A fitted model's guesses for possibly hypothetical materials (not calculations).

Crystal & Symmetry & Theory & Mean electron effective mass [electron masses] \\
\hline
monoclinic Cl4 I1 In1 Sn1 & C2/m, no. 12 & ML-r²SCAN+rVV10 & 0.74 \\
RhSn11O24 & Pmmm & ML-DFT-r2SCAN & 2.33 \\
orthorhombic Ag1 Cs4 Li1 S8 Ta2 & Fddd, no. 70 & ML-r²SCAN+rVV10 & 3.1 \\
orthorhombic Br3 Hg1 Li1 & Pnma, no. 62 & ML-r²SCAN+rVV10 & 0.49 \\